Estimates, from a fitted model

Columns: ML-estimated nanoindentation hardness [HV]; ML-estimated Debye temperature [K]; ML-estimated melting point [kelvins]; ML-estimated bulk modulus [GPa]
YMgMnB4C2, 1425 680 2100 163
Al0.98Ga0.02Ir intermetallic, 1094 410 2300 244
CdCuSn, 307 240 730 76
Al2Co3O3F9, 691 480 1200 79
PrW (space group Fm-3m), 267 170 1600 86
Mg3Ge2 (magnesium germanide) (space group P4/mbm), 408 390 1100 54
NiSe0.7S0.3, 167 310 1200 104
ScGa4 intermetallic, 266 300 940 77